ML estimates for known or invented materials (not first-principles results)

We ran ML-r2SCAN+U on S7 Te1 V2 Zn1 (No. 2) and found that its predicted bandgap is 0.6 eV. We ran ML-r2SCAN on LaPt5 on Si(110) and found that its areal energy density of the interface is -0.8 J/m². When the ferroelectric orthorhombic ZrO2 (110)/RbLaO2 (10-14) heterojunction is calculated with ML-r2SCAN+rVV10 with HSE06 band edges, the valence-band edge of the film above that of the substrate is -0.4 eV. When Rh1 Ru1 Sc1 Y1 (No. 82) is calculated with ML-r2SCAN, the formation energy per atom is -0.7 eV per atom. When the (010) surface plane of F7 Rb1 V1 Zr1 (No. 63) (from the bulk band edges) is calculated with ML-HSE06, the ionization potential is 3.9 eV. We ran ML-r2SCAN+rVV10 with HSE06 band edges on P63mc CdSe(10-10) on P63/mmc BN(0001) and found that its valence-band edge of the film above that of the substrate is 0.7 eV. We ran ML-r2SCAN+rVV10 on B4 Cu1 H12 O8 Re2 (No. 2) and found that its m_e* is 23 m₀. When amorphous Al62Mg38 oxynitride with 18% N is calculated with ML-r2SCAN+rVV10 (remark: a learned potential made the glass), the modulus of elasticity is 149 GPa.